{"formula": "BaScGaO6", "sg": "P312, no. 149", "case": "at T = 300 K", "xc": "ML-DFT-r2SCAN", "frequency below which phonons contribute 90% of κL [1/cm]": 166}
{"formula": "Li3TiBi3PH7O15", "sg": "P-1, no. 2", "case": "at T = 300 K", "xc": "ML-r²SCAN+rVV10", "frequency below which phonons contribute 90% of κL [1/cm]": 219}
{"formula": "K6BaBe3P6O22", "sg": "I41/amd, no. 141", "case": "at T = 300 K", "xc": "ML-DFT-r2SCAN", "frequency below which phonons contribute 90% of κL [1/cm]": 276}
{"formula": "Zn2Fe3Ge3O15", "sg": "Pna21, no. 33", "case": "at T = 300 K", "xc": "ML-r²SCAN+U", "frequency below which phonons contribute 90% of κL [1/cm]": 167}
{"formula": "PdPtSnO6", "sg": "P42nm, no. 102", "case": "at T = 300 K", "xc": "ML-DFT-r2SCAN", "frequency below which phonons contribute 90% of κL [1/cm]": 170}
{"formula": "Ba2W3S12O3", "sg": "P21, no. 4", "case": "at T = 300 K", "xc": "ML-r²SCAN+rVV10", "frequency below which phonons contribute 90% of κL [1/cm]": 76}
{"formula": "CaAg(SeO4)2", "sg": "P-1, no. 2", "case": "at T = 300 K", "xc": "ML-DFT-r2SCAN", "frequency below which phonons contribute 90% of κL [1/cm]": 218}
{"formula": "SbTeBr", "sg": "Pnma, no. 62", "case": "at T = 300 K", "xc": "ML-r²SCAN+rVV10", "frequency below which phonons contribute 90% of κL [1/cm]": 92}
{"formula": "NaLi3Pb2O4", "sg": "P3112, no. 151", "case": "at T = 300 K", "xc": "ML-DFT-r2SCAN", "frequency below which phonons contribute 90% of κL [1/cm]": 171}
{"formula": "AgCS2", "sg": "R3c, no. 161", "case": "at T = 300 K", "xc": "ML-DFT-r2SCAN", "frequency below which phonons contribute 90% of κL [1/cm]": 88}
{"formula": "Cu3S2F2", "sg": "P21/c, no. 14", "case": "at T = 300 K", "xc": "ML-DFT-r2SCAN", "frequency below which phonons contribute 90% of κL [1/cm]": 119}
{"formula": "Ra2BeFe2O6", "sg": "I4/mmm, no. 139", "case": "at T = 300 K", "xc": "ML-r²SCAN+U", "frequency below which phonons contribute 90% of κL [1/cm]": 256}